Learned estimates of DFT results for materials that may not exist (not first-principles results)

ML-r2SCAN+rVV10 gives Fm-3m LiF(100) on R-3 CrGeTe3(0001) (remark: this method failed a lab check) a work of separation of 0.3 J/m². ML-HSE06 gives Hf₇O₁₁N₂ (P1, #1) an electronic permittivity of 4.7. ML-HSE06 gives C₁₄H₁₁N₃O₄ (P2₁, #4) a predicted band gap of 2.9 eV. an ML model of a dielectric-dependent hybrid + spin-orbit coupling predicts that β-Al0.5In0.25Ga1.25O3/β-Al1.25In0.25Ga0.5O3 on β-Ga2O3(001) (remark: this method failed a lab check) has an electron barrier from the first layer into the second of 0.5 eV.